Output of a DFT surrogate for known or invented materials:

Calculations on melt-quenched amorphous S<sub>47</sub>Te<sub>27</sub>Ge<sub>21</sub>Sb<sub>5</sub> with ML-r2SCAN+rVV10 (remark: a learned potential made the glass) yield a gravimetric density of 3.8 g cm⁻³.
With ML-r2SCAN+rVV10, we obtain for melt-quenched amorphous Si<sub>0.46</sub>Al<sub>0.31</sub>Ca<sub>0.23</sub>O<sub>0.95</sub>N<sub>0.45</sub> (remark: a learned potential made the glass) a gravimetric density of 2.9 g cm⁻³.
Calculations on melt-quenched amorphous HfO<sub>2</sub>-doped B<sub>2</sub>O<sub>3</sub> (7.7 mol% HfO<sub>2</sub>) with ML-r2SCAN+rVV10 (remark: a learned potential made the glass) yield a gravimetric density of 2.2 g cm⁻³.
Calculations on melt-quenched amorphous Ta<sub>2</sub>O<sub>5</sub>-ZrO<sub>2</sub>-Al<sub>2</sub>O<sub>3</sub>-SiO<sub>2</sub> (28.3 mol% ZrO<sub>2</sub>, 7.5 mol% Al<sub>2</sub>O<sub>3</sub> and 5 mol% SiO<sub>2</sub>, balance Ta<sub>2</sub>O<sub>5</sub>) with ML-r2SCAN+rVV10 (remark: a learned potential made the glass) yield a gravimetric density of 6.8 g cm⁻³.